According to ML-r2SCAN+rVV10 with HSE06 band edges, S vacancy in MgBeS2 (Pca21) (in the growth that favours it most) (remark: further charges may be stable) has a formation energy with Fermi level at valence band top (charge 0) of 2.4 eV.
According to ML-r2SCAN with HSE06 band edges, W on Ta's site in LuTaO4 (P2/c) (in the growth that favours it most) (remark: further charges may be stable) has a formation energy with Fermi level at valence band top (charge 0) of 0.6 eV.
At the ML-r2SCAN+rVV10 with HSE06 band edges level, Ge on In's site in ScInS3 (Cmc21) (in the growth that favours it most) (remark: further charges may be stable) shows a formation energy with Fermi level at valence band top (charge 0) of 0.9 eV.
At the ML-r2SCAN with HSE06 band edges level, N on O's site in Mg3ZnO4 (P-43m) (in the growth that favours it most) (remark: further charges may be stable) shows a formation energy with Fermi level at valence band top (charge 0) of 3.3 eV.